Surrogate-model predictions for real and hypothetical materials:

[ML-r2SCAN+rVV10] Hf2AgC20N6Cl7F18 in P21/m: predicted energy gap = 2.27 eV
[ML-SCAN] K5SrMgAuCl8 in Pnma: predicted energy gap = 3.74 eV
[ML-r2SCAN+U] K2BaHf2O7 in I4/mmm: predicted energy gap = 0.92 eV
[ML-DFT (r2SCAN)] chromium monocarbide in I4_1/amd: predicted energy gap = 0.00 eV